Estimated by a model fitted to DFT

- orthorhombic YSi(001) on top of CuAu-type NbIr(101): estimated r²SCAN+rVV10 interface separation energy 2.83 J/m²